{"formula": "AgMnSr4", "sg": "P4/mmm", "xc": "ML-r2SCAN", "plasma frequency ωp [eV]": 2.58}
{"formula": "Ti6GeN", "sg": "R-3m", "xc": "ML-r2SCAN", "mean linear CTE at 300 K [ppm/K]": 7.4}
{"formula": "Ba3Ga8Ni3", "sg": "Immm", "xc": "ML-r2SCAN", "plasma frequency ωp [eV]": 2.87}
{"formula": "Ca4Cu2MoPt", "sg": "P-3m1", "xc": "ML-r2SCAN+rVV10", "compression modulus [GPa]": 41.8}